ML-HSE06+SOC predicts that the Al0.6875Ga0.3125P0.625Sb0.375/Mg0.8125Zn0.1875Se interface, coherently strained to (001)-oriented InP (remark: this method failed a lab check) has a band offset VBM(Al0.6875Ga0.3125P0.625Sb0.375) − VBM(Zn0.1875Mg0.8125Se) of 1.77 eV.
ML-r²SCAN+rVV10 predicts that Cu2LiRbO3(-111) (P-1) has an E_surf of 0.63 J m⁻².
ML-r²SCAN predicts that Ba2CdP2 (Cmc21) has a r2SCAN electronic dielectric constant of 8.6.
ML-r²SCAN+rVV10 with HSE06 band edges gives a lead-site vacancy in PbSe (Fm-3m) (remark: further charges may be stable) a transition level ε(-/0) measured from the VBM of 0.02 eV.
ML-r²SCAN gives V9Nd7O28 (Pm) a shear modulus μ of 91 GPa.
ML-r²SCAN gives Sc2Nb2SnGeC2 (I4/mmm) an E_form of -0.65 eV atom⁻¹.
ML-r²SCAN+rVV10 gives ordered Mg0.5Zn0.5Se0.5S0.5 (Pna21) a bulk modulus K of 63 GPa.
ML-r²SCAN+rVV10 with HSE06 band edges gives R-3m Ca2PI(10-14) on Cmcm Sr2Ta2O7(010) a band offset VBM(Ca2PI) − VBM(Sr2Ta2O7) of 3.57 eV.
ML-HSE06+SOC gives the Al0.3125In0.6875P/In0.5625Ga0.4375As0.8125P0.1875 interface, coherently strained to (001)-oriented GaAs (remark: this method failed a lab check) a band offset VBM(In0.6875Al0.3125P) − VBM(In0.5625Ga0.4375As0.8125P0.1875) of -0.65 eV.
ML-r²SCAN with HSE06's shift predicts that amorphous Hf59Y15Ta14La12 oxide (remark: a learned potential made the glass; this method failed a lab check) has a predicted E_Tauc of 5.17 eV.
ML-r²SCAN on a learned potential's paths predicts that N migration by the vacancy mechanism in Nb12N13 (P63/m) (path: the easiest) has an Em of 3.39 eV.
ML-r²SCAN gives Pd3Ba2 (Fmmm) a plasma frequency ωp of 1.78 eV.